Estimates for ideal, clean interfaces

orthorhombic Mo2C(111)/CrB-type TaB(010) junction by surrogate r2SCAN+rVV10 → interfacial work of separation 5.13 J/m^2
I-42d AgAlTe2(101) on Pmn21 Ag3PS4(100) by surrogate r2SCAN+rVV10 → interfacial work of separation 0.83 J/m^2
cubic ScPt(110)/half-Heusler HoNiSb(110) junction by surrogate r2SCAN+rVV10 (remark: this method failed a lab check: work of separation) → interfacial work of separation 2.44 J/m^2
orthorhombic Hf3AlN(010)/cubic HfN(100) junction by surrogate r2SCAN+rVV10 → interfacial work of separation 2.8 J/m^2
α-W(111)/orthorhombic Ag2SO4(001) junction by surrogate r2SCAN+rVV10 (remark: this method failed a lab check: work of separation) → interfacial work of separation 2.36 J/m^2
Rh(001) coating on molybdenum disilicide-structured MoSi2(101) by surrogate r2SCAN+rVV10 (remark: this method has passed no lab check, and failed one on pairs that react) → interfacial work of separation 5.11 J/m^2
Ti(0001) coating on C49-structured HfSi2(111) by surrogate r2SCAN+rVV10 (remark: this method has passed no lab check, and failed one on pairs that react) → interfacial work of separation 4.35 J/m^2
Pm-3m NdZn(100) on P63/mmc Tl(0001) by surrogate r2SCAN+rVV10 → interfacial work of separation 1.6 J/m^2
tetragonal MoSi2(001)/monoclinic In2Ge2O7(010) junction by surrogate r2SCAN+rVV10 (remark: this method failed a lab check: work of separation) → interfacial work of separation 2.43 J/m^2
I-42d CuInSe2(101) on R-3m KHoS2(0001) by surrogate r2SCAN+rVV10 → interfacial work of separation 0.28 J/m^2
cubic ZrN(100)/fcc Pb(100) junction by surrogate r2SCAN+rVV10 → interfacial work of separation 1.16 J/m^2
P-3m1 Ti2O(01-11) on Fm-3m Pd(111) by surrogate r2SCAN+rVV10 → interfacial work of separation 4.52 J/m^2
orthorhombic W2C(111)/hexagonal Ti(0001) junction by surrogate r2SCAN+rVV10 → interfacial work of separation 5.33 J/m^2
orthorhombic Sr2PdO3(101)/trigonal La2O3(0001) junction by surrogate r2SCAN+rVV10 → interfacial work of separation 1.08 J/m^2
Pm-3m ScAl3(100) on I-43m Ca4Al6O13(100) by surrogate r2SCAN+rVV10 (remark: this method failed a lab check: work of separation) → interfacial work of separation 1.13 J/m^2
La(111) on BaF2(111) (fluorite structure) by surrogate r2SCAN+rVV10 (remark: this method failed a lab check: a work of adhesion's change between two substrates) → interfacial work of separation 0.7 J/m^2